Machine-learned estimates follow: all values approximate what the named method would give, and none is a calculation or measurement. Some random noise has been added.

In ML-predicted HSE06, the binding energy (drop in energy from two distant neutral defects to one neutral pair) associated with the 1NN complex of the Cd-on-Ge substitution with a single Al interstitial in germanium is about 1.9 eV.
Evaluating the neutral complex binding energy for a single Br atom replacing Ge in the first coordination shell of Re substituting for Si in SiGe, ordered as zinc blende (the real alloy is random) with ML-predicted HSE06 gives about 1.38 eV.
The ML-predicted HSE06 number for the binding energy (separated minus paired, all defects neutral) of Ag occupying one Si site as a nearest neighbour of the V_Ge defect in SiGe, ordered as zinc blende (the real alloy is random) is about 1.6 eV.
The table lists the ML-predicted HSE06 total cluster binding energy for a vacancy with one Sb and three Mg on neighbouring lattice sites in Ge (remark: all defects neutral) as 4.8 eV.
Our ML-predicted HSE06 estimate of the trap binding energy (last interstitial only, all species neutral, positive if trapped) for a single Zr interstitial attached to the vacancy-centred As3V cluster in Si (Fd-3m) is about 2.22 eV.
With the ML-predicted HSE06 functional, the total vacancy-dopant binding energy for a vacancy with two B and two P on neighbouring lattice sites in silicon (remark: all defects neutral) works out to about 4.69 eV.
Going by ML-predicted HSE06, the pair binding strength (energy by which the neutral pair lies below its separate neutral constituents) for Si (Fd-3m) containing the F_Si substitutional defect and an interstitial Li atom as nearest neighbours should be 1.8 eV.
The short answer is that the ML-predicted HSE06 pair binding energy (energy of the isolated neutral defects minus that of the neutral pair) for the 1NN complex of a substitutional Au atom with one Cu atom in place of a host Si atom in silicon is about 0.76 eV.
With the ML-predicted HSE06 functional, the defect-pair binding energy for Hf at a site normally held by Ge as a nearest neighbour of the O interstitial in SiGe (remark: all defects neutral) works out to 1.9 eV.
Q: What is the ML-predicted HSE06 pair binding energy (neutral charge states, negative if unbound) for As on the Ge sublattice and an extra vanadium atom between lattice sites side by side in germanium? A: about 0.6 eV.
Density functional theory with ML-predicted HSE06 puts the defect-pair binding energy for substitutional Ca on the Ge site directly beside a vacancy left by a missing Si atom in SiGe, ordered as zinc blende (the real alloy is random) (remark: all defects neutral) at 2.9 eV.
ML-predicted HSE06 interstitial trapping energy (energy before capture minus energy after, neutral charge states throughout) for the vacancy-centred AsV cluster in Ge (Fd-3m) after capturing the Cu_i defect: 3.5 eV.
For the defect-pair binding energy (all species neutral, positive for attraction) for Br at a site normally held by Ge and a single Cu interstitial side by side in SiGe (F-43m), the ML-predicted HSE06 value is 2.0 eV.
Here the defect-pair binding energy (all species neutral, positive for attraction) for Ge containing a single Zn interstitial and Bi substituting for Ge as nearest neighbours is given by ML-predicted HSE06 as about 0.5 eV.
